Estimates from a network trained on simulations:

| crystal | functional | remark | E_c − E_F at the interface [eV] |
|---|---|---|---|
| Cr(100)–WS2 monolayer interface | ML-r2SCAN+rVV10 with HSE06 band edges | this method failed a lab check | 0.81 |
| Rh(111)–MoSi2N4 monolayer interface | ML-r2SCAN+rVV10 with HSE06 band edges | this method failed a lab check | 0.72 |
| Ni(100)–GaSe monolayer interface | ML-r2SCAN+rVV10 with HSE06 band edges | this method failed a lab check | 0.94 |
| monolayer MoTe2 on Bi(01-12) | ML-r2SCAN+rVV10 with HSE06 band edges | this method failed a lab check | 0.51 |
| monolayer GaTe on ZrSiSe | ML-r2SCAN+rVV10 with HSE06 band edges | this method failed a lab check | 1.33 |
| PdBi2–GeSe monolayer interface | ML-r2SCAN+rVV10 with HSE06 band edges | this method failed a lab check | 0.73 |
| monolayer GaTe on NiAl(110) | ML-r2SCAN+rVV10 with HSE06 band edges | this method failed a lab check | 0.57 |
| monolayer PtS2 on Ti2CCl2 | ML-r2SCAN+rVV10 with HSE06 band edges | this method failed a lab check | 0.49 |
| Pt(110)–phosphorene monolayer interface | ML-r2SCAN+rVV10 with HSE06 band edges | this method failed a lab check | 0.42 |
| Td-MoTe2–MoSSe monolayer (S side down) interface | ML-r2SCAN+rVV10 with HSE06 band edges | this method failed a lab check | 0.42 |
| Re(0001)–WSe2 monolayer interface | ML-r2SCAN+rVV10 with HSE06 band edges | this method failed a lab check | 0.68 |
| Ca2N–phosphorene monolayer interface | ML-r2SCAN+rVV10 with HSE06 band edges | this method failed a lab check | 0.34 |
| In(101)–MoSSe monolayer (Se side down) interface | ML-r2SCAN+rVV10 with HSE06 band edges | this method failed a lab check | 0.55 |
| Zn(0001)–SnS monolayer interface | ML-r2SCAN+rVV10 with HSE06 band edges | this method failed a lab check | 0.89 |
| Au(110)–ZrSe3 monolayer interface | ML-r2SCAN+rVV10 with HSE06 band edges | this method failed a lab check | 0.31 |
| Au(100)–ZrS3 monolayer interface | ML-r2SCAN+rVV10 with HSE06 band edges | this method failed a lab check | 0.17 |
| RuO2(110)–InSe monolayer interface | ML-r2SCAN+rVV10 with HSE06 band edges | this method failed a lab check | 1.15 |
| Cd(10-10)–WS2 monolayer interface | ML-r2SCAN+rVV10 with HSE06 band edges | this method failed a lab check | 0.49 |
| VTe2–BiOI monolayer interface | ML-r2SCAN+rVV10 with HSE06 band edges | this method failed a lab check | 0.05 |
| monolayer BiOI on Ag(100) | ML-r2SCAN+rVV10 with HSE06 band edges | this method failed a lab check | -0.57 |
| monolayer GeS on NbS2 | ML-r2SCAN+rVV10 with HSE06 band edges | this method failed a lab check | 2.21 |
| TaS2–MoTe2 monolayer interface | ML-r2SCAN+rVV10 with HSE06 band edges | this method failed a lab check | 1.43 |
| monolayer ZrNCl on ZrSiSe | ML-r2SCAN+rVV10 with HSE06 band edges | this method failed a lab check | 0.37 |
| Sb(0001)–SnSe monolayer interface | ML-r2SCAN+rVV10 with HSE06 band edges | this method failed a lab check | 0.89 |
| monolayer SnS2 on Bi(01-12) | ML-r2SCAN+rVV10 with HSE06 band edges | this method failed a lab check | 0.22 |
| VS2–WSe2 monolayer interface | ML-r2SCAN+rVV10 with HSE06 band edges | this method failed a lab check | 1.75 |
| monolayer phosphorene on Fe(100) | ML-r2SCAN+rVV10 with HSE06 band edges | this method failed a lab check | 0.71 |
| Sb(01-12)–WSSe monolayer (S side down) interface | ML-r2SCAN+rVV10 with HSE06 band edges | this method failed a lab check | 0.38 |
| Ti3C2Cl2–GaSe monolayer interface | ML-r2SCAN+rVV10 with HSE06 band edges | this method failed a lab check | 1.24 |
| IrO2(110)–MoS2 monolayer interface | ML-r2SCAN+rVV10 with HSE06 band edges | this method failed a lab check | 1.25 |
| monolayer InSe on PdBi2 | ML-r2SCAN+rVV10 with HSE06 band edges | this method failed a lab check | 0.08 |
| RuO2(110)–SnO monolayer interface | ML-r2SCAN+rVV10 with HSE06 band edges | this method failed a lab check | 2.32 |